Formula  Symmetry  Theory  Predicted band gap [eV]
Tl3CaCdTa3O14  R-3m  ML-r2SCAN+rVV10  1.19
TaV8C3  No. 156  ML-r²SCAN  0.00